Properties predicted by machine learning for known or invented materials (not simulated directly):

ML-r²SCAN predicts that silver containing dissolved zinc at 750 kelvin has a ΔG_seg (bulk → GB) of -0.1 eV.